1. InGaBi2Se5 (space group R-3m): ML-r²SCAN+D4 (remark: without LO-TO splitting) highest zone-center phonon 228 cm-1
2. PbAl₂Ge₂O₈ (space group Pmmm): ML-r2SCAN (remark: without LO-TO splitting) highest zone-center phonon 1007 cm-1
3. FeSb₄WS₃O₁₂ (space group Amm2): ML-r²SCAN+U (remark: without LO-TO splitting) highest zone-center phonon 1002 cm-1
4. Ca₂TbMn₂PPd₆ (space group P3̄m1): ML-r2SCAN (remark: without LO-TO splitting) highest zone-center phonon 309 cm-1
5. ZnMnO₂ (space group Pna2₁): ML-r²SCAN+U (remark: without LO-TO splitting) highest zone-center phonon 544 cm-1
6. CoPSe₄ (space group Pna2₁): ML-r²SCAN+U (remark: without LO-TO splitting) highest zone-center phonon 461 cm-1
7. TcMoO₅ (space group Pcca): ML-r²SCAN+U (remark: without LO-TO splitting) highest zone-center phonon 908 cm-1
8. Mg₂As₂O₇ (space group C2/m): ML-r²SCAN+U (remark: without LO-TO splitting) highest zone-center phonon 1003 cm-1
9. SrCa₂Mn₃F₁₈ (space group R3c): ML-r²SCAN+U (remark: without LO-TO splitting) highest zone-center phonon 697 cm-1
10. ZrMn₂Co₃O₉ (space group P1̄): ML-r²SCAN+U (remark: without LO-TO splitting) highest zone-center phonon 687 cm-1
11. Cs₃Dy₃Cr₂SeS₉ (space group C2/m): ML-r²SCAN+rVV10 (remark: without LO-TO splitting) highest zone-center phonon 377 cm-1
12. Ba₂MgGa₂P₄ (space group C2/m): ML-r2SCAN (remark: without LO-TO splitting) highest zone-center phonon 352 cm-1